Values estimated by a neural network for real and hypothetical materials:

YAlO3(010) with a RuAl(110) overlayer | ML-r2SCAN+rVV10 | interfacial separation: 1.72 Å